Estimates, from a fitted model

Columns: ML-estimated heat conductivity [W/(m K)]; ML-estimated Debye temperature θ_D [K]; ML-estimated volume per atom [Å³]; ML-estimated formation enthalpy [eV/atom]; ML-estimated melting temperature [K]
P-62m Fe4Hf2As3 | 2.9 326 14.40 -0.56 1612
Cd0.8Sr0.2Ag4As2 | 11 178 19.59 -0.10 985
R-3m Mg4KAs3 | 3.4 300 24.9 -0.77 1487
ZnSiAsP | 12 393 20.1 -0.34 1488
LiY0.99Er0.01F4 | 5.6 429 11.95 -4.1 1102
CoNbSi | 11 557 13.44 -0.70 2144
NiGdP | 12 330 17.35 -1.3 1826
In2LiRbSe4 | 1.3 183 29.3 -1.0 1087
As4Sc2Se9 | 1.4 208 24.5 -0.71 951
Pb0.9Sn0.1S | 1.1 199 26.0 -0.50 1202
Sr0.98Ba0.02ZrO3 | 4.6 542 13.84 -3.7 2887
BiCuTe2 | 1.0 159 28.4 -0.20 879
BaAsH3O4 | 1.5 280 13.09 -1.7 841
Ni4SmP12 | 7.7 531 14.85 -0.52 1382
I-42d SnCaSb2 | 4.6 186 31.9 -0.50 905
CuLi6O4 | 4.9 679 8.83 -1.9 1399